Estimates for ideal, clean interfaces

cubic PbTe(110)/tetragonal SnO2(110); surrogate r2SCAN+rVV10; work of separation 0.96 J/m2
cubic Ca(100)/rhombohedral La4Ti3O12(10-14); surrogate r2SCAN+rVV10 (remark: this method failed a lab check: work of separation); work of separation 1.38 J/m2
CrSi2-type TaGe2(0001)/pyrite-type PdAs2(111); surrogate r2SCAN+rVV10; work of separation 2.53 J/m2
cubic HfRu(110)/cubic PbTiO3(110); surrogate r2SCAN+rVV10 (remark: this method failed a lab check: work of separation); work of separation 3.21 J/m2